Estimates, from a fitted model

# ML-estimated bulk modulus [GPa]
PbSn2Se4 (space group R-3m) 41.0
Ir4MgAs12 137
Mo0.923Zr0.038B1.98Ge0.02 (space group P6/mmm, No. 191) 293
tin ditelluride (SnTe2) 29.0
Zn4I2O9 54
Bi3SBr 34.1
Sb2CoTb6 62
ZrSr4N4 78